Formula & Space group & System & Theory & Remark & Result \\
\hline
Al0.75Ga0.25As0.5625Sb0.4375/In0.375Al0.625P0.125Sb0.875 on GaSb(001) & - & - & ML-HSE06 + spin-orbit coupling & this method failed a lab check & valence band step from In₀.₃₇₅Al₀.₆₂₅P₀.₁₂₅Sb₀.₈₇₅ to Al₀.₇₅Ga₀.₂₅As₀.₅₆₂₅Sb₀.₄₃₇₅ -0.22 eV \\
Pnnm CaCl2(010) on Pnma Tl2BeF4(100) & - & - & ML-r2SCAN+rVV10 with HSE06 band edges & - & valence band step from Tl₂BeF₄ to CaCl₂ -0.11 eV \\
AgY₄Te₂ & P3̄m1, No. 164 & - & ML-r2SCAN+rVV10 & - & shear modulus 28.8 GPa \\
Nb₅Pd & Cmmm, No. 65 & - & ML-r²SCAN & - & shear modulus 55 GPa \\
a-P₂₃Te₄₅Se₃₂ & - & - & ML-r2SCAN+D3 & a learned potential made the glass & estimated band gap excluding tail states 1.07 eV \\
a-Ge₁₅Te₅₂Se₃₃ & - & - & ML-r2SCAN+rVV10 & a learned potential made the glass & energy of formation 0.00 eV per atom \\
CuInO(AsO4) & Pnnm & - & ML-r2SCAN+rVV10 & - & bulk elastic modulus 102 GPa \\
MgBe₂N₂(0001) with a hafnium silicate (110) overlayer & - & - & ML-r2SCAN+rVV10 with HSE06 band edges & - & valence band step from MgBe₂N₂ to HfSiO₄ -3.95 eV \\
Ga₃InP₄ & P4̄3m, No. 215 & (210) surface plane & ML-r2SCAN+rVV10 & - & E_surf 1.22 J m-2 \\
amorphous Ta63Nb24Bi13 oxide & - & - & ML-r2SCAN+rVV10 & a learned potential made the glass & ρ 6.86 g/cm³ \\
Mg₃MnN₃ & P6₃/mmc, No. 194 & 300 K & ML-r²SCAN & - & isotopically pure lattice thermal conductivity 12.2 W/m·K \\
Pd₆Ag₅Zn & Immm, No. 71 & - & ML-r²SCAN & - & plasma energy 5.86 eV \\
Zr2Ta2P3 & R-3m & - & ML-r²SCAN & - & estimated energy band gap 0.00 eV \\
B₂H₁₀F₁₀N₂Hf₂ & Cm, No. 8 & - & ML-r2SCAN+rVV10 and HSE06 & - & electronic part of the relative permittivity (ε_el) 2.18 \\
Sr₂CuGe₂O₇ & P4̄2₁m, No. 113 & - & ML-r²SCAN & - & shear modulus 33.3 GPa \\
Co₃In₄(PO₄)₆ & P1̄, No. 2 & - & ML-r2SCAN+U & - & bulk elastic modulus 110 GPa \\
Ti₂InAl₄Si & Cmmm, No. 65 & (011) surface plane & ML-PBEsol & - & E_vac − E_F 4.23 eV \\
ScInSe2 & R3m & Pr on In's site, in the growth that favours it most & ML-r2SCAN+rVV10 with HSE06 band edges & further charges may be stable & E_form (E_F at midgap) 1.65 eV \\
Rb2CdGeBr6 & Pm-3m & (111) surface & ML-r2SCAN+rVV10 & - & E_surf 0.22 J m-2 \\
RbHoP₄O₁₂ & C2/c, No. 15 & 300 K & ML-r²SCAN & - & isotopically pure lattice thermal conductivity 1.32 W/m·K \\
amorphous Sc0.6Ge0.4O1.7 on GaN & - & - & ML-r2SCAN with hybrid band edges & a learned potential made the glass; this method failed a lab check & conduction band discontinuity (Sc₀.₆Ge₀.₄O₁.₇ minus GaN) 1.67 eV \\
a-Si₆₆Se₃₄ & - & - & ML-r²SCAN & a learned potential made the glass & static dielectric constant 9.9 \\
a-Ga₂₃Ge₃₅S₄₂ & - & - & an ML model of a learned potential & - & ρ 3.83 g/cm³ \\
KNb₀.₇₅Sb₀.₂₅O₃/LaAl₀.₂₅In₀.₇₅O₃ heterojunction, strained to SrHfO₃ (001) & - & - & an ML model of a dielectric-dependent hybrid + spin-orbit coupling & this method failed a lab check & valence band step from LaAl₀.₂₅In₀.₇₅O₃ to KNb₀.₇₅Sb₀.₂₅O₃ -0.06 eV \\
Ba2MgGa2P4 & C2/m & La on Ba's site & ML-HSE06 & further charges may be stable & E(+/0) - E_VBM 0.88 eV \\
CaIn2Ge2S8 & P3m1 & (01-11) surface & ML-r2SCAN+rVV10 & - & ionization energy 6.04 eV \\
ScZrNi & P4̄m2, No. 115 & - & ML-r²SCAN & - & plasma energy 2.80 eV \\
a-Si₀.₅₂Ta₀.₄Y₀.₀₈O₁.₉₇₁N₀.₁₂₆ & - & - & ML-HSE06 & a learned potential made the glass & estimated electronic band gap taking tail states into account 4.40 eV \\
a-(Al₂O₃)₀.₈₃(Y₂O₃)₀.₁₇ & - & - & ML-r2SCAN+rVV10 & a learned potential made the glass & elastic modulus 142 GPa \\
LaYSi & P4/nmm & - & ML-PBEsol & - & room-temperature resistivity 108 μΩ cm \\
IrGa on AlAs(001) & - & - & ML-r²SCAN & - & interfacial energy γ 0.60 J m-2 \\
chromium metal & Im3̄m, No. 229 & Zn as a dilute alloying solute & ML-r²SCAN & - & E_sol relative to the pure solute element 0.48 eV \\